Neural-network predictions for real and hypothetical materials:

[ML-r2SCAN+U] MgTi4Co7O16 [R-3m]: shear modulus = 63 GPa